Task: estimate the ML-DFT-r2SCAN result for a neutral Mo vacancy in C2 Mo1 Ti4 (Cmcm) (Mo-rich conditions).
Answer: formation energy 2.93 eV

Task: estimate the ML-RPBE result for the (110) face of Cu1 Gd3 O6 (Cmc2₁).
Answer: OH adsorption energy (RPBE) 0.86 eV

Task: estimate the ML-DFT-HSE06 result for Fe7 Pd7 Pt8 (P6/mmm).
Answer: estimated energy gap 0.00 eV

Task: estimate the ML-r2SCAN+rVV10 result for amorphous Ta₁₉.₃Nb₇.₇Sr₂.₇O₇₀.₃ (remark: a learned potential made the glass).
Answer: ΔE_f -3.02 eV/atom

Task: estimate the ML-DFT-r2SCAN result for B5 Ga7 O21 Y2 (P23) (remark: without LO-TO splitting).
Answer: highest-frequency Γ mode without LO–TO splitting 1263 1/cm

Task: estimate the ML-DFT-r2SCAN result for PdSn on ZnO(10-10).
Answer: specific interfacial energy 1.25 J m-2

Task: estimate the ML-DFT-r2SCAN result for Y5Hg3 (P63/mcm).
Answer: estimated energy gap 0.00 eV

Q: What does ML-r2SCAN+rVV10 give for the (100) face of Ba2 Cd1 P1 Sb1 (P2₁/m) (from the bulk band edges)?
A: The ionisation energy is 3.17 eV.

Q: What does ML-DFT-r2SCAN give for amorphous aluminum-silver-sulfur (39 at.% Al, 13 at.% Ag and 48 at.% S) (remark: a learned potential made the glass)?
A: The dielectric constant κ (static) is 10.3.

Task: estimate the ML-HSE06 + SOC result for In0.5Ga0.5As0.5625P0.4375/AlAs0.625Sb0.375 on In0.6875Al0.3125P(001) (remark: this method failed a lab check).
Answer: ΔE_v (In₀.₅Ga₀.₅As₀.₅₆₂₅P₀.₄₃₇₅ relative to AlAs₀.₆₂₅Sb₀.₃₇₅) -0.18 eV

Q: What does ML-DFT-r2SCAN give for Hf₅Sn₃ in contact with AlGaN₂(0001)?
A: The specific interfacial energy is 0.39 J m-2.

Task: estimate the ML-DFT-r2SCAN result for Ti4MoC4N (P63/mmc).
Answer: elastic shear modulus 210 GPa

Q: What does ML-DFT-PBEsol give for Ge1 Mg2 Mn3 (Cmmm)?
A: The intrinsic resistivity at 300 K is 50 μΩ·cm.

Q: What does ML-DFT-r2SCAN give for amorphous W₁₇.₇Al₁₁.₅Zr₅.₆O₃₂.₆N₃₂.₆ (remark: a learned potential made the glass)?
A: The dielectric constant κ (static) is 17.2.

Task: estimate the ML-r2SCAN+rVV10 result for the (100) surface of BeAl2S4 (Fd-3m) (from the bulk band edges).
Answer: ionisation energy 6.71 eV

Q: What does ML-HSE06 + SOC give for the interface of In₀.₅₆₂₅Ga₀.₄₃₇₅As with zinc sulfide on InP(001) (remark: this method failed a lab check)?
A: The ΔE_c (ZnS relative to In₀.₅₆₂₅Ga₀.₄₃₇₅As) is 0.60 eV.

Task: estimate the ML-r2SCAN+rVV10 with HSE06 band edges result for hexagonal cadmium selenide (101̄0)/hafnium oxide (001) [Pbca], coincidence cell 2.
Answer: ΔE_v (CdSe relative to HfO₂) 2.81 eV

Task: estimate the ML-r2SCAN with HSE06 band edges result for substitutional Li on the Ca site in Ca3 Mg1 O4 (Cmmm) (at the chemical potential limit most favorable to the defect) (remark: further charges may be stable).
Answer: defect formation energy at mid-gap -0.78 eV

Task: estimate the ML-r2SCAN with HSE06 band edges result for ZrNi₂Ga in contact with c-BN(110) (remark: this method failed a lab check).
Answer: Schottky barrier to the conduction band 2.83 eV

Task: estimate the ML-DFT-r2SCAN result for AgGeTe2 (P4/mmm).
Answer: compression modulus 59 GPa

Q: What does ML-GW (G₀W₀@r2SCAN) give for Ba1 K1 S4 U1 (I4mm)?
A: The estimated energy gap is 2.19 eV.

Task: estimate the ML-DFT-r2SCAN result for the (101̄0) face of As1 La2 O2 (P3̄m1).
Answer: γ_surf 0.70 J m-2

Q: What does ML-DFT-r2SCAN give for Al3 F12 Li1 Rb2 (R3̄)?
A: The electronic contribution to the dielectric constant from r2SCAN is 1.95.

Q: What does ML-DFT-HSE06 give for S on Mn's site in SrMn3S4 (P2/c) (remark: further charges may be stable)?
A: The (+/0) CTL above the VBM is 0.46 eV.

Q: What does an ML model of a dielectric-dependent hybrid + SOC give for the interface of β-In₀.₂₅Ga₁.₇₅O₃ with β-Al₀.₇₅In₀.₅Ga₀.₇₅O₃ on β-Al₀.₇₅Ga₁.₂₅O₃(001) (remark: this method failed a lab check)?
A: The ΔE_c (β-Al₀.₇₅In₀.₅Ga₀.₇₅O₃ relative to β-In₀.₂₅Ga₁.₇₅O₃) is 0.18 eV.

Task: estimate the ML-DFT-HSE06 result for Ca1 O6 Sc2 Sn1 (R3̄).
Answer: estimated energy gap 5.77 eV

Q: What does ML-r2SCAN+rVV10 with HSE06 band edges give for interstitial Sb in ordered In₀.₅Al₀.₅Sb (P4̄m2) (at the chemical potential limit most favorable to the defect) (remark: further charges may be stable)?
A: The defect formation energy at mid-gap is 2.81 eV.

Q: What does ML-r2SCAN+rVV10 give for amorphous Cu66Ca19Al15 oxide (remark: a learned potential made the glass)?
A: The ΔE_f is -1.88 eV/atom.

Q: What does an ML model of a dielectric-dependent hybrid + SOC give for NaTa0.25Sb0.75O3/SrTiO3 on SrTiO3(001) (remark: this method failed a lab check)?
A: The ΔE_v (NaTa₀.₂₅Sb₀.₇₅O₃ relative to SrTiO₃) is -1.01 eV.

Task: estimate the ML-r2SCAN+rVV10 result for GdYMg2Ag2Te6 (P1).
Answer: electron band mass 1.63 m₀

Task: estimate the ML-DFT-r2SCAN result for an isolated Ru solute atom in fcc aluminum.
Answer: heat of solution with respect to the pure elemental solute -1.84 eV

Q: What does ML-r2SCAN+rVV10 give for the AgC₂S₂O₆F₆ bilayer (remark: this method failed a lab check)?
A: The W_sep is 0.157 J m-2.